# Neural-network predictions for real and hypothetical materials (not first-principles results)

When KVTa2O8 in P2/c is calculated with ML-HSE, the estimated bandgap energy is 3.78 eV. We ran ML-HSE on Na2Rh2PtO6 in C2/m, No. 12 and found that its estimated bandgap energy is 3.25 eV. When TmBaAgAs2 in P3m1 is calculated with ML-HSE (remark: 4f levels left out), the estimated bandgap energy is 0.77 eV. We ran ML-HSE on Rb2CeI4Cl2 in C2/m, No. 12 and found that its estimated bandgap energy is 1.79 eV. When Cs2SrYbPt2 in P-1 is calculated with ML-HSE, the estimated bandgap energy is 0.04 eV. We ran ML-HSE on Ti4Nb3O11 in Cmc2_1, No. 36 and found that its estimated bandgap energy is 0.77 eV. When calcium cyanamide (CaCN2) in R-3m, No. 166 is calculated with ML-HSE, the estimated bandgap energy is 4.87 eV. When Zr6TaV7S26 in P-3 is calculated with ML-HSE, the estimated bandgap energy is 0.70 eV. We ran ML-HSE on Mg3Zn2Cd3Te8 in C2 and found that its estimated bandgap energy is 2.32 eV. We ran ML-HSE on Sr3VN5 in I4/mcm, No. 140 and found that its estimated bandgap energy is 1.74 eV. When PdSn3O8 in P2 is calculated with ML-DD-r2SCANH with spin-orbit coupling, the estimated bandgap energy is 2.92 eV. We ran ML-HSE on Pu2NbO6 in Immm, No. 71 and found that its estimated bandgap energy is 0.73 eV. We ran ML-HSE on LiZr4O4N2 in P2/m, No. 10 and found that its estimated bandgap energy is 0.00 eV. We ran ML-HSE on Ag5Sb4 in I4/mmm, No. 139 and found that its estimated bandgap energy is 0.00 eV. When VO2F in Pnma is calculated with ML-HSE, the estimated bandgap energy is 3.89 eV. When Sc2SnSe4 in C2/m, No. 12 is calculated with ML-HSE, the estimated bandgap energy is 0.96 eV.